Machine-learning estimates, not calculations

formula, symmetry, case, theory, remark, result
HfZrO4, Pc, "Sr on Hf's site next to W on Hf's site, an ordered alloy", ML-estimated HSE06, shallow levels aren't counted, location of ε(-1/-2) above the valence band edge 3.86 eV
zinc-blende GaAs, F-43m, one Li atom in place of a host Ga atom next to one Hf atom in place of a host Ga atom, surrogate HSE06, -, Fermi-level-dependent binding energy at mid-gap 0.67 eV
3C-SiC, -, 1NN complex of a single Mg atom replacing Si with P substituting for Si, estimated HSE06, -, "energy lowering upon pairing, Mg_Si(-2) + P_Si(+1) → Mg_Si–P_Si(-1) 1.02 eV"
AlN, P63mc, "Sc migration by the interstitial mechanism, wurtzite, charge +3", ML-HSE06, -, migration barrier 1.71 eV
silicon, -, one Mn atom in an interstitial position paired with the Na-on-Si substitution at nearest-neighbour distance, ML-estimated HSE06, -, neutral binding energy 2 eV
2H-MoS2, P63/mmc, nearest-neighbor pair of rhenium on the molybdenum site and lanthanum substituting for molybdenum, surrogate HSE06, -, fixed-charge binding energy for La_Mo(-1) + Re_Mo(+1) → La_Mo–Re_Mo(0) 0.53 eV
ZrN, Fm-3m, "vacancy-mediated palladium diffusion, rock-salt, on N's site, paired with a vacancy of N", surrogate r2SCAN, -, migration barrier 3.49 eV
wurtzite GaN, P63mc, Y at a Ga site next to a vacancy on the N site, ML-estimated HSE06, shallow levels aren't counted, charge transition level (+3/+2) below the conduction band minimum 2.87 eV
"crystalline InGaZnO4, with Ga and Zn ordered in rows", -, Na on In's site next to a vacancy of In, surrogate HSE06, -, energy gain upon Na_In(0) + v_In(0) → Na_In–v_In(0) 1.47 eV
orthorhombic Si2N2O, -, one Ni atom in place of a host Si atom with the P-on-N substitution as its nearest neighbour, ML-estimated HSE06, -, binding energy (positive if they attract) (Fermi level at the conduction band's bottom) 0.25 eV
InP, F-43m, "C_P–V_P complex in charge state 0, zinc-blende", ML-predicted r2SCAN, -, energy barrier for diffusion (excluding formation) 2.22 eV
polar orthorhombic HfO2, -, Be at a Hf site paired with Si in place of one Hf atom, surrogate HSE06, shallow levels aren't counted, transition level for -2/-4 relative to the VBM 5.34 eV
"hafnon, HfSiO4", -, Ta on Hf's site next to interstitial Fe, ML-HSE06, -, charge-conserving binding energy for Ta_Hf(-3) + Fe_i(-2) → Ta_Hf–Fe_i(-5) 0.24 eV
LaAlO3, R-3c, "migration of interstitial Mn, rhombohedral, charge +3", ML-HSE06, -, activation energy for migration 1.49 eV
fcc Rh, -, Li_Rh + V_Rh complex, surrogate r2SCAN, -, migration barrier 1.46 eV
alpha-quartz SiO2, P3221, N_O substitution paired with a Nb_Si substitution, ML-HSE06, shallow levels aren't counted, transition level above valence band (-1/-2) 7.22 eV
Al2O3, C2/m, "Se migration by the vacancy mechanism, θ-phase, on O's site, paired with a vacancy of O, charge 0", ML-predicted HSE06, -, hopping barrier for long-range diffusion 4.43 eV
β-Ga2O3, -, one Re atom in place of a host Ga atom in the first coordination shell of Fe on the Ga sublattice, ML-estimated HSE06, -, defect-pair binding energy for Fe_Ga(-1) + Re_Ga(0) → Fe_Ga–Re_Ga(-1) 0.19 eV
c-In2O3, -, Cd_In-K_i pair, ML-HSE06, shallow levels aren't counted, energy of the +1/0 transition above the valence band top 0.38 eV
wurtzite BeO, -, "extra, interstitial F atom beside substitutional Cl on the O sublattice", ML-HSE06, -, stabilization energy of the pair in Cl_O(+1) + F_i(0) → Cl_O–F_i(+1) 1.05 eV
ZrSiO4, -, "Zn_int [+2], zircon-type", ML-r2SCAN, -, long-range migration barrier 0.07 eV
tetragonal SrTiO3, -, Ga_Ti-V_O complex, ML-HSE06, -, "binding energy, neutral complex from neutral partners 3.24 eV"
diamond, -, "Te_C substitution next to an extra, interstitial sodium atom", surrogate HSE06, -, pair binding energy (Te_C(+1) + Na_i(+1) → Te_C–Na_i(+2)) -0.62 eV
GeO2, -, "interstitial Co atoms in charge state +1, rutile", ML-predicted r2SCAN, -, diffusion barrier 0.71 eV